Formula; Symmetry; Case; Theory; Remark; Result
ZrAs₂O₇; C2/c; Al at the Zr position (AlZr); ML-HSE; further charges may be stable; transition level above valence band (+1/0) 0.83 eV
hexagonal GaN (101̄0)/CdTe (100) heterostructure, coincidence cell 2; -; -; ML-r²SCAN+rVV10 with HSE06 band edges; -; valence offset (film less substrate) -1.22 eV
Na2Mg6(CO3)7; C2/c; -; ML-r²SCAN; -; hole mass 11.1 m_e
AlInN₂ (100) [wurtzite (11-20)]/CsPbF₃ (110) heterostructure; -; -; ML-r²SCAN+rVV10 with HSE06 band edges; -; valence offset (film less substrate) -0.62 eV
a-Al₀.₅₈Ga₀.₄₂O₀.₇₆₆N₀.₄₉; -; -; ML-HSE; a learned potential made the glass; predicted gap with tail states 3.47 eV
amorphous Nb73Ta19Ti8 oxide; -; -; ML-r²SCAN with HSE06's shift; "a learned potential made the glass; this method failed a lab check"; predicted Tauc gap 4.17 eV
CaCdBe₂Te₄; I4̄2m; (110) slab; ML-r²SCAN+rVV10; -; ionization energy 5.48 eV
VPt2 on 4H-SiC(0001); -; -; ML-r²SCAN with HSE06 band edges; this method failed a lab check; electron barrier 1.80 eV